- nickel antimonide/SiGe (110) interface: ML-r²SCAN interface energy per unit area 0.69 J/m2
- rhombohedral Sr₃NiRhO₆ (R3̄c): ML-r²SCAN+U and HSE06 static relative permittivity 14.3
- SrBi2Ge2O8 (P-3), (0001) surface: ML-r²SCAN ionization energy 5.23 eV
- orthorhombic BiMn₂O₄ (Fddd): ML-r²SCAN predicted energy band gap 0.33 eV
- monoclinic Al₂FeCo₂BiO₉ (P2/c): ML-r²SCAN+rVV10, averaged at 300 K average hole effective mass 4.7 mₑ
- monoclinic YScPd₂Bi₂ (Pm): ML-r²SCAN+rVV10 predicted energy band gap 0.16 eV
- β-Lu₀.₅Bi₀.₅GaO₃/β-Ga₀.₇₅Al₁.₂₅O₃ interface, pseudomorphic on β-In₀.₅Ga₁.₅O₃(010): an ML model of a dielectric-dependent hybrid+SOC (remark: this method failed a lab check) band offset CBM(β-Al₁.₂₅Ga₀.₇₅O₃) − CBM(β-Bi₀.₅Lu₀.₅GaO₃) 0.85 eV
- Al₀.₉₃₇₅Ga₀.₀₆₂₅As₀.₃₁₂₅Sb₀.₆₈₇₅/aluminum antimonide interface, pseudomorphic on GaSb(110): ML-HSE06+SOC (remark: this method failed a lab check) band offset CBM(AlSb) − CBM(Al₀.₉₃₇₅Ga₀.₀₆₂₅As₀.₃₁₂₅Sb₀.₆₈₇₅) 0.11 eV
- MgCd3Se4 (Amm2): ML-r²SCAN+rVV10 mh* 0.83 mₑ
- RaGa2GeS6 (P1): ML-r²SCAN+rVV10 mh* 1.90 mₑ
- indium arsenide/silicon interface, pseudomorphic on GaAs(001): ML-HSE06+SOC (remark: this method failed a lab check) band offset VBM(InAs) − VBM(Si) 0.46 eV
- rhombohedral Bi₄PdTe₃ (R3m): ML-r²SCAN incompressibility 34.0 GPa
- orthorhombic Y₂₄Zn₆In₃SnAu₂ (Cmmm): ML-r²SCAN unscreened plasma frequency 1.41 eV
- monoclinic Y₂ScMg₈(001) surface (C2/m): ML-r²SCAN work function 3.55 eV
- tantalum disilicide/gallium nitride (0001) interface: ML-r²SCAN interface energy per unit area 1.72 J/m2
- Hg₀.₁₂₅Zn₀.₈₁₂₅Mg₀.₀₆₂₅Se/Ga₀.₃₁₂₅Al₀.₆₈₇₅As interface, pseudomorphic on GaAs(110): ML-HSE06+SOC (remark: this method failed a lab check) band offset CBM(Al₀.₆₈₇₅Ga₀.₃₁₂₅As) − CBM(Hg₀.₁₂₅Zn₀.₈₁₂₅Mg₀.₀₆₂₅Se) 0.53 eV
- monoclinic CaLuF₅ (C2/c): ML-r²SCAN average lattice thermal conductivity κL at 300 K without isotope scattering (Boltzmann transport equation, r2SCAN) 2.49 W/(m·K)
- hexagonal Ho₃Ge₂Si₃ (P6̄2c): ML-r²SCAN enthalpy of formation -0.73 eV/atom
- monolayer GaS on Sc(10-10): ML-r²SCAN+rVV10 unrelaxed work of separation W_sep 6.75 J/m2
- cubic In₃BO₆ (Ia3̄), B–In antisite pair, charge: 0: ML-r²SCAN formation energy of a close antisite pair 2.65 eV
- cubic LiGa(310) surface (Pm3̄m): ML-RPBE O adsorption energy (RPBE) -1.05 eV
- trigonal GeO₂(101̄2) surface (P3₂21), from the bulk band edges: ML-HSE06 ionization energy 10.49 eV
- HfSe2 (P-3m1), interstitial H: ML-r²SCAN+rVV10 with HSE06 band edges (remark: further charges may be stable) (+1/0) CTL above the VBM 1.01 eV
- bilayer (IO)2SO4: ML-r²SCAN+rVV10 (remark: this method failed a lab check) ideal work of separation 0.266 J/m2